Properties predicted by machine learning (not simulated directly)

Calculations on LiCuGa2S4 in I-42m with ML-r2SCAN yield a largest longitudinal d of 1 pC/N.
With ML-r2SCAN, we obtain for tetragonal La2Sc2NbAl4Ag2 in P4mm a daylight through a 10 nm film of 24 %.
Calculations on tetragonal BaAu6Zn in P4/mmm with ML-r2SCAN yield a states at Fermi level of 0.31 per eV per atom.
Calculations on a neutral Zr vacancy in ZrFeSi in Pnma (Zr-rich) with ML-r2SCAN yield a unrelaxed formation energy of 4.3 eV.